- CuSbS3 in R-3, #148, W substituting for Sb: ML-DD-RSH-CAM (remark: further charges may be stable) transition level above valence band (+1/0) 0.65 eV